LaScO3/PbSnO3 heterojunction on a (001) SrTiO3 substrate / an ML model of a dielectric-dependent hybrid with spin–orbit coupling (remark: this method failed a lab check) / hole barrier from the first layer into the second -0.49 eV
crystalline TaWC2 on amorphous SiO2 / ML-r2SCAN (remark: a learned potential made the glass; this method failed a lab check) / effective work function 4.09 eV
Tl3NbS4 (Pnma), point defect V_Nb^{0}, under niobium-rich conditions / ML-r2SCAN+rVV10 / defect formation energy 6.09 eV
WFe2Ge (Fm-3m) / ML-r2SCAN / bulk modulus 238 GPa
Zr5Sc10P12 (Pnma) / ML-r2SCAN+rVV10 / shear modulus 74 GPa
amorphous GaScO3 on GaN / ML-r2SCAN with hybrid band edges (remark: a learned potential made the glass; this method failed a lab check) / electron barrier 1.18 eV
glassy P60Te32Ag8 / ML-r2SCAN+rVV10 (remark: a learned potential made the glass) / Young's modulus 30.6 GPa
CrMn2Zn (P4/mmm), (001) surface / ML-r2SCAN / surface energy 1.66 J/m2
Ba3As14(010) (P2_1/c)/MgSe2(100) (Pa-3) junction / ML-r2SCAN+rVV10 with HSE06 band edges / valence offset (film less substrate) 0.24 eV
V(110) on SiO2(001) (α-cristobalite structure) / ML-r2SCAN+rVV10 (remark: this method failed a lab check) / work of separation 3.06 J/m²
largely disordered NiAu on amorphous ZrO2 with 4.5 O/nm² between them / ML-r2SCAN (remark: a learned potential made the glass; this method failed a lab check) / effective work function 5.48 eV
amorphous Si73B15Sc8Na4 oxide / ML-r2SCAN with HSE06's shift (remark: a learned potential made the glass; this method failed a lab check) / estimated Tauc gap 6.69 eV